Surrogate-model predictions for real and hypothetical materials (not calculations)

SbS in P-3m1
functional: ML-r²SCAN+rVV10
transverse speed of sound: 1.98 km/s

Pt5GaAs in P4/mmm
functional: ML-DFT-r2SCAN
transverse speed of sound: 2.00 km/s

La3LuHgS7 in P63
functional: ML-DFT-r2SCAN
transverse speed of sound: 2.19 km/s

KNbO(As2O7) in P21/c
functional: ML-DFT-r2SCAN
transverse speed of sound: 2.40 km/s